Throughout this document, values are a machine-learned model's estimates of what the named functional would produce, not calculations or measurements. Some random noise has been added.

Turning to a single Au interstitial taken up by a single O vacancy in GeO2 (P3121) (remark: all defects neutral), the estimated HSE06 binding energy amounts to about 4.6 eV.
For Se at a site normally held by O in the first coordination shell of Ca occupying one La site in LaAlO3 (R-3c), the binding energy (drop in energy from two distant neutral defects to one neutral pair) at the estimated HSE06 level of theory is 0.97 eV.
For a system consisting of the first-neighbour pair formed by Br occupying one O site and the Ti_In substitutional defect in In2O3 (Ia-3), the estimated HSE06 binding energy (cost of moving the two defects far apart, all species neutral) is about -0.2 eV.
Our estimated HSE06 estimate of the pairing energy (isolated neutral defects minus neutral pair, positive if bound) for Mg on the W sublattice in the first coordination shell of Bi at a site normally held by Se in monolayer WSe2 is 0.9 eV.
